Surrogate-model predictions

4H-SiC, interstitial Ni atom in the first coordination shell of a single B atom replacing Si / ML-estimated HSE06 (remark: shallow levels aren't counted) / E(0/-1) − E_VBM: 1.89 eV
hexagonal La2O3 in P-3m1, K on La's site next to Mo on La's site / ML-estimated HSE06 / binding energy (positive if they attract) (Fermi level at the conduction band's bottom): -0.61 eV